Surrogate-model predictions

tetragonal BiOI(001)/orthorhombic SrHfO3(010) stack by ML-estimated r2SCAN+rVV10 → work of separation 0.49 J/m^2
interface between Pb(111) and anti-CdI2-type Nb2C(01−12) by ML-estimated r2SCAN+rVV10 (remark: this method has passed no lab check, and failed one on pairs that react) → work of separation 2.1 J/m^2
Pm-3m LaAlO3(100) on P4/nmm SnO(001) by ML-estimated r2SCAN+rVV10 → work of separation 0.73 J/m^2
trigonal Te(10-10)/tetragonal KrF2(112) stack by ML-estimated r2SCAN+rVV10 → work of separation 0.85 J/m^2
Pnma SrNbO3(010) on Cmcm TiSi2(010) by ML-estimated r2SCAN+rVV10 → work of separation 2.63 J/m^2
cubic TiIr3(100)/tetragonal TiGa3(001) stack by ML-estimated r2SCAN+rVV10 → work of separation 5.91 J/m^2
Cmcm CrB(010) on Cmc21 Al4CO4(010) by ML-estimated r2SCAN+rVV10 (remark: this method failed a lab check: work of separation) → work of separation 1.48 J/m^2
hexagonal Zr(10-11)/rhombohedral Ni3S2(01-12) stack by ML-estimated r2SCAN+rVV10 → work of separation 4.22 J/m^2